Surrogate-model predictions

surrogate hybrid DFT (HSE06) run on monoclinic ZrO2 (P21/c), Se on O's site next to interstitial F (remark: shallow levels aren't counted) finished: (3+/4+) charge transition level below the CBM = 4.83 eV
surrogate hybrid DFT (HSE06) run on θ-Al2O3, diffusion of the As_Al-Vac_Al complex, charge state -1 finished: migration barrier = 3.34 eV
estimated DFT (r2SCAN) run on α-quartz SiO2, Nb_i migration, charge state +3 finished: migration barrier = 0.69 eV
ML-estimated hybrid DFT (HSE06) run on 4H-SiC, Cd–N defect pair (Cd_Si–N_i) finished: E_b (Cd_Si^{2-} + N_i^{-} → (Cd_Si–N_i)^{3-}, positive means attraction) = -0.8 eV
ML-hybrid DFT (HSE06) run on hafnium oxide (HfO2) (Pca2_1, orthorhombic), B–Se defect pair (BHf–SeO) finished: E_b (B_Hf^{+} + Se_O^{6+} → (B_Hf–Se_O)^{7+}, positive means attraction) = 4.65 eV
ML-predicted hybrid DFT (HSE06) run on ordered Hf0.5Zr0.5O2 (Pc, monoclinic), As–Ga defect pair (AsZr–GaHf), ordered alloy phase (remark: shallow levels aren't counted) finished: (4−/2−) charge transition level above the VBM = 4.86 eV
ML-estimated hybrid DFT (HSE06) run on BN (F-43m), Pd migration by the interstitial mechanism, zinc-blende, charge 0 finished: migration barrier = 0.95 eV
surrogate hybrid DFT (HSE06) run on ZB GaAs, Be–Sc defect pair (BeGa–ScGa) finished: E_b (Be_Ga^{-} + Sc_Ga^{0} → (Be_Ga–Sc_Ga)^{-}, positive means attraction) = 0.03 eV